Machine-learning estimates, not calculations

Task: estimate the ML-estimated HSE06 result for the Co_i–Al_Ti center in rutile (titanium dioxide) (remark: shallow levels aren't counted).
Answer: triple donor level (3+/2+) below Ec 3.05 eV

Task: estimate the ML-predicted HSE06 result for the N_i–Zr_La center in A-lanthanum oxide.
Answer: Eb (energy cost of separating the pair) for neutral defects 2.89 eV

Task: estimate the ML-predicted r2SCAN result for vacancy-assisted diffusion of substitutional La on Y sites in rhombohedral yttrium oxyfluoride (q=-3).
Answer: migration barrier 3.12 eV

Q: What does ML-predicted HSE06 give for the Te_O–Te_O center in cuprite (cuprous oxide) (remark: shallow levels aren't counted)?
A: The donor level (+/0) above Ev is 0.53 eV.

Q: What does ML-estimated HSE06 give for the Zr_Y–Ga_Y center in bixbyite yttrium oxide (remark: shallow levels aren't counted)?
A: The double donor level (2+/+) above Ev is 0.47 eV.

Q: What does ML-predicted r2SCAN give for As hopping between interstitial positions in polar orthorhombic hafnium oxide (q=+1)?
A: The migration barrier is 1.35 eV.

Task: estimate the ML-estimated HSE06 result for the Sc_Zr–Ba_Zr center in monoclinic zirconia [P21/c].
Answer: Eb (energy cost of separating the pair) for Ba_Zr′′ + Sc_Zr′ -> (Ba_Zr–Sc_Zr)′′′ -0.16 eV

Q: What does estimated HSE06 give for Co migration by the interstitial mechanism in GeO2 [P3121] (α-quartz, charge 0)?
A: The migration barrier is 0.4 eV.

Task: estimate the ML-estimated HSE06 result for the H_i–Ge_Mg center in B1 magnesium oxide.
Answer: Eb (energy cost of separating the pair) for Ge_Mg^× + H_i′ -> (Ge_Mg–H_i)′ 1.16 eV

Task: estimate the ML-HSE06 result for the Cr_i–Sn_C center in C (carbon) [Fd-3m].
Answer: Eb (energy cost of separating the pair) for n-type limit, EF = Ec 1.52 eV

Task: estimate the ML-estimated HSE06 result for the Fe_i–Si_Zn center in wurtzite zinc oxide.
Answer: Eb (energy cost of separating the pair) for neutral defects -0.15 eV

Task: estimate the ML-HSE06 result for C on O's site next to Ta on Zr's site in HfZrO4 [Pc] (an ordered alloy).
Answer: Eb (energy cost of separating the pair) for C_O′′ + Ta_Zr′′′ -> (C_O–Ta_Zr)′′′′′ -0.32 eV